Surrogate-model predictions

film of Ti₂N(110) on YPd₃(100) / estimated r2SCAN+rVV10 / work of separation: 4.74 J/m²